Estimates for ideal, clean interfaces

Fd-3m ScNi2(100) on P-31m Li2ZrF6(10-10) by ML-estimated r²SCAN+rVV10 (remark: this method failed a lab check: work of separation) → ideal work of separation (W_sep) 1.16 J/m2